Values estimated by a neural network (not first-principles results)

Calculations on P-6m2 MoP(10-11) on Cmcm Ta3N5(110) with ML-r2SCAN+rVV10 (remark: this method failed a lab check) yield an ideal work of separation (W_sep) of 2.2 J/m^2.
With ML-r2SCAN+rVV10, we obtain for tetragonal Zr5Te4(110) on top of tetragonal Si3Ge(210) [diamond structure (310)] (remark: this method failed a lab check) an ideal work of separation (W_sep) of 1.3 J/m^2.
Calculations on I4/mcm Ni2B(211) on P42/mnm MgSb2O6(101) with ML-r2SCAN+rVV10 (remark: this method failed a lab check) yield an ideal work of separation (W_sep) of 2.0 J/m^2.
Calculations on tetragonal BaTiO3(110) on top of orthorhombic Sb2Se3(100), lattice match 2 with ML-r2SCAN+rVV10 (remark: this method failed a lab check) yield an ideal work of separation (W_sep) of 0.4 J/m^2.
Calculations on tetragonal BaS3(100) on top of tetragonal Ta2Se(001) with ML-r2SCAN+rVV10 (remark: this method failed a lab check) yield an ideal work of separation (W_sep) of 0.4 J/m^2.
Calculations on P42/nmc ZrO2(100) on I41/amd ThSiO4(110), fit 2 with ML-r2SCAN+rVV10 (remark: this method failed a lab check) yield an ideal work of separation (W_sep) of 1.7 J/m^2.
With ML-r2SCAN+rVV10, we obtain for cubic Nb3Sn(100) on top of tetragonal Ca4P2O(001) (remark: this method failed a lab check) an ideal work of separation (W_sep) of 1.6 J/m^2.
With ML-r2SCAN+rVV10, we obtain for cubic Pd(111) on top of cubic Ge(111) (remark: this method failed a lab check) an ideal work of separation (W_sep) of 3.3 J/m^2.